Values estimated by a neural network for materials that may not exist (not calculations):

Hf (0001) bonded to C (111) (diamond type) / ML-r2SCAN+rVV10 (remark: this method failed a lab check) / work of adhesion W$_{ad}$ (at most 2γ_metal) 3.07 J/m^2
ZnGa2Te4 (space group I-42m) / ML-r2SCAN+rVV10 shifted to the HSE06 gap / index of refraction for c-polarized light (589 nm) 3.61